Approximate values: calculated results with some random noise added.

If approximate r2SCAN+rVV10 with HSE06 band edges is used for K₂O(111) covered by CoAsS(010), the resulting valence-band offset (CoAsS minus K₂O) is about -0.5 eV.
For a system consisting of SiC(110) [F-43m] covered by LaYO₃(001), the approximate r2SCAN+rVV10 with HSE06 band edges valence-band offset (LaYO₃ minus SiC) is about -1.4 eV.
For SnO₂(100) covered by trigonal SiO₂(10-10), approximate r2SCAN+rVV10 with HSE06 band edges gives the valence-band offset (SiO₂ minus SnO₂) as -0.78 eV.
In this work, the valence-band offset (Te minus Rh₂O₃) for P3121 Te(10-10) on Pbcn Rh2O3(010) at the approximate r2SCAN+rVV10 with HSE06 band edges level is 0.7 eV.
Based on approximate r2SCAN+rVV10 with HSE06 band edges, the valence-band offset (BaH₂ minus KZnF₃) for KZnF₃(100) covered by BaH₂(100) is estimated at about 2.45 eV.
When AlSb(110) covered by NiF₂(110) is treated with approximate r2SCAN+rVV10 with HSE06 band edges, the valence-band offset (NiF₂ minus AlSb) is -3.56 eV.
Result for BaGeF₆(10-10) covered by SrMoO₄(112), approximate r2SCAN+rVV10 with HSE06 band edges level, valence-band offset (SrMoO₄ minus BaGeF₆): 2.1 eV.
The valence-band offset (VFeSb minus SiO₂) that approximate r2SCAN+rVV10 with HSE06 band edges assigns to SiO₂(100) [I-42d] covered by VFeSb(110) is about 4.25 eV.
If you need the valence-band offset (LiB₃O₅ minus RhF₃) for RhF₃(01-12) covered by LiB₃O₅(100), approximate r2SCAN+rVV10 with HSE06 band edges gives -1.8 eV.
The approximate r2SCAN+rVV10 with HSE06 band edges data give the valence-band offset (BaTiO₃ minus CrSBr) for CrSBr(001) covered by rhombohedral BaTiO₃(11-20) as about -0.1 eV.
The entry for hexagonal Si₃N₄(0001) covered by cubic C(111) records the approximate r2SCAN+rVV10 with HSE06 band edges valence-band offset (C minus Si₃N₄) as 0.9 eV.
Density functional theory with approximate r2SCAN+rVV10 with HSE06 band edges puts the valence-band offset (Zn₂SnO₄ minus MoO₃) for MoO₃(100) covered by Zn₂SnO₄(001) [spinel (100)] at 1.5 eV.
We report the approximate r2SCAN+rVV10 with HSE06 band edges valence-band offset (DyNiSb minus Te) for F-43m DyNiSb(100) on P3121 Te(10-10) (remark: 4f levels left out) as about -0.17 eV.
Property: valence-band offset (IrP₃ minus K₂MgH₄); system: K₂MgH₄(001) covered by IrP₃(100); approximate r2SCAN+rVV10 with HSE06 band edges value: about 1.93 eV.
Approximate r2SCAN+rVV10 with HSE06 band edges predicts the valence-band offset (Pb₂OClF minus Sb₂S₃) for Sb₂S₃(100) covered by Pb₂OClF(010) to be about -1.00 eV.
